crystal  functional  remark  electron barrier from the first layer into the second [eV]
junction between InAs1−xSbx (x = 0.25) and In0.0625Ga0.9375As0.3125Sb0.6875, (001) orientation, at the in-plane lattice constant of GaAs  ML-HSE06 + SOC  this method failed a lab check  0.67
junction between InP and AlAs, (110) orientation, at the in-plane lattice constant of In0.3125Al0.6875P  ML-HSE06 + SOC  this method failed a lab check  0.22